Crystal & Symmetry & Method & Electron band mass [m_0] \\
\hline
Rb5CuO3 & P-4 & ML-r²SCAN+rVV10 & 0.84 \\
Li$_2$ScBiS$_4$ & R$\bar{3}$ & ML-DFT-r2SCAN & 0.93 \\
Ca$_2$Zn$_7$F$_{18}$ & P$\bar{1}$ & ML-DFT-r2SCAN & 0.51 \\
Ca$_4$SnRu$_3$O$_{20}$ & R3 & ML-DFT-r2SCAN & 13.0 \\
Gd3HgAlS7 & P63 & ML-DFT-r2SCAN & 1.72 \\
Sn$_5$GeTe$_4$Se$_2$S & Pm & ML-HSE06 with spin-orbit coupling where it matters, over all directions & 0.263 \\
Ti$_2$SnO$_6$ & Imma & ML-r²SCAN+U & 1.22 \\
zinc selenate (ZnSeO$_4$) & P2$_1$2$_1$2$_1$ & ML-HSE06 with spin-orbit coupling where it matters, over all directions & 0.47 \\
CdMnCl6 & R-3m & ML-r²SCAN+U & 3.6 \\
NaBiTi2O6 & I4mm & ML-r²SCAN, without spin-orbit coupling, over all directions & 1.14 \\
Li$_4$InF$_7$ & F$\bar{4}$3m & ML-DFT-r2SCAN & 0.77 \\
Ca2SbCl & Cmce & ML-r²SCAN+rVV10 & 0.55 \\